Task: estimate the ML-r2SCAN result for Ir in Au at 900 K.
Answer: GB segregation free energy -0.06 eV

Q: What does ML-HSE06 with spin–orbit coupling give for the junction between ZnₓCd₁₋ₓSe (x = 0.5) and In₀.₆₂₅Ga₀.₃₇₅As₀.₀₆₂₅P₀.₉₃₇₅ on InP(001) (remark: this method failed a lab check)?
A: The valence band offset (Zn₀.₅Cd₀.₅Se relative to In₀.₆₂₅Ga₀.₃₇₅As₀.₀₆₂₅P₀.₉₃₇₅) is -0.52 eV.

Q: What does ML-r²SCAN+rVV10 give for the cubic ZrRh₃(100)/fcc Cu(100) interface, fit 3 (remark: this method failed a lab check)?
A: The work per unit area to separate the interface into two free surfaces is 3.85 J m-2.

Task: estimate the ML-HSE06 result for MgZn₃S₄ (100) in P4̄3m, no. 215 (from the bulk band edges).
Answer: ionisation energy 6.46 eV

Task: estimate the ML model of a dielectric-dependent hybrid with spin–orbit coupling result for CaSn0.5Ge0.5O3/NaTa0.5Sb0.5O3 on NdGaO3(001) (remark: this method failed a lab check).
Answer: valence band offset (CaSn₀.₅Ge₀.₅O₃ relative to NaTa₀.₅Sb₀.₅O₃) 0.17 eV

Q: What does ML-r²SCAN+rVV10 give for P6/mmm AlB2(0001) on P21/c LaTaO4(001) (remark: this method failed a lab check)?
A: The work per unit area to separate the interface into two free surfaces is 1.16 J m-2.

Task: estimate the ML-r2SCAN result for MgTi₃Cu₇S₁₂ in Pmm2, no. 25.
Answer: room-temperature resistivity 116 μΩ-cm

Task: estimate the ML-r²SCAN+rVV10 result for the orthorhombic LaLuO₃(100)/MAX-phase V₂GaC(0001) interface (remark: this method failed a lab check).
Answer: work per unit area to separate the interface into two free surfaces 2.56 J m-2

Task: estimate the ML-r²SCAN+rVV10 with HSE06 band edges result for Ru(0001)/ZrS₃ monolayer (remark: this method failed a lab check).
Answer: φBn 0.19 eV

Q: What does ML-r2SCAN give for the largely disordered PtAl/a-Al₂O₃ interface (remark: a learned potential made the glass; this method failed a lab check)?
A: The WF_eff is 4.25 eV.

Task: estimate the ML-HSE06 result for calcium orthostannate in I4₁md, no. 109.
Answer: static dielectric constant κ 16.5

Task: estimate the ML-r²SCAN+rVV10 result for Ca₃TeSe₂ (130) in Cmc2₁, no. 36.
Answer: ionisation energy 5.06 eV

Task: estimate the ML-r²SCAN+rVV10 with HSE06 band edges result for a trigonal HfTe₂(0001)/skutterudite CoSb₃(110) stack (remark: this method failed a lab check).
Answer: φBn 0.76 eV

Q: What does ML-r²SCAN+rVV10 give for a-Zr₀.₇₄Hf₀.₁₄Y₀.₁₂OxNy (N/(N+O) = 0.5) (remark: a learned potential made the glass)?
A: The elastic modulus is 146 GPa.

Q: What does ML-r²SCAN+rVV10 give for the hexagonal CdSe(0001)A/monoclinic ZrO₂(111̄) interface (remark: this method failed a lab check)?
A: The work per unit area to separate the interface into two free surfaces is 0.63 J m-2.

Task: estimate the ML-r2SCAN result for Sr₂Pd₂Ge₃ in C2/m, no. 12.
Answer: estimated electronic band gap 0.00 eV

Q: What does ML-r2SCAN give for La₄Zr₃O₁₂ in P1, no. 1?
A: The ε_inf is 4.41.

Q: What does ML-HSE06 give for Tb₃O₂(SO₃)₂Sb in Pnma, no. 62 (remark: 4f levels left out)?
A: The estimated electronic band gap is 4.08 eV.

Task: estimate the ML-r²SCAN with HSE06 band edges result for the Nb₃Ga/GaN(0001̄) metal-semiconductor junction (remark: this method failed a lab check).
Answer: φBn 0.78 eV

Task: estimate the ML-PBEsol result for InNb₃O₉ (111̄) in P2₁, no. 4.
Answer: ionisation energy 7.18 eV

Task: estimate the ML-r²SCAN+rVV10 result for amorphous In8Se76Te16 (remark: a learned potential made the glass).
Answer: formation energy per atom (E_form) -0.02 eV/atom

Task: estimate the ML-r²SCAN with HSE06 band edges result for the YRh/AlP(001) metal-semiconductor junction (remark: this method failed a lab check).
Answer: φBn 0.36 eV

Q: What does ML-HSE06 give for a-Mg₀.₅₅Si₀.₄₅OxNy (N/(N+O) = 0.06) (remark: a learned potential made the glass)?
A: The estimated band gap including tail states is 4.72 eV.

Task: estimate the ML-r²SCAN+rVV10 result for C11H17NO3 in P1.
Answer: me* 7.3 mₑ

Q: What does ML-r2SCAN give for La2Rh6Nb in Cm?
A: The formation energy is -0.60 eV/atom.

Task: estimate the ML-r²SCAN+rVV10 with HSE06 band edges result for a cubic CoSi₂(111)/cubic Li₂Te(111) stack (remark: this method failed a lab check).
Answer: φBn 2.11 eV

Task: estimate the ML-r2SCAN result for CeRh₂O₅ in Pnma, no. 62.
Answer: hole effective mass 4.5 mₑ

Task: estimate the ML-r²SCAN on a learned potential's paths result for Srᵢ migration in Sr₄Zr₃TiGe₃O₁₈ in P2₁, no. 4 (ion charge: 2, path: the easiest).
Answer: diffusion energy barrier 0.91 eV

Task: estimate the ML-r²SCAN+rVV10 result for amorphous Al64Y30Si6 oxide (remark: a learned potential made the glass).
Answer: formation energy per atom (E_form) -3.42 eV/atom

Q: What does ML-r²SCAN+rVV10 with HSE06 band edges give for Mgᵢ in Na₂MgS₂ in Ibam, no. 72 (remark: further charges may be stable)?
A: The charge-state transition level (+1/0) referenced to the VBM is 3.52 eV.

Q: What does ML-r²SCAN+rVV10 with HSE06 band edges give for a cubic GaN(110)/tetragonal LaCuOS(102) heterostructure?
A: The valence band offset (GaN relative to LaCuOS) is -1.12 eV.

Task: estimate the ML-PBEsol result for SrLaNi₂Sn₄ in Amm2, no. 38.
Answer: bulk elastic modulus 74 GPa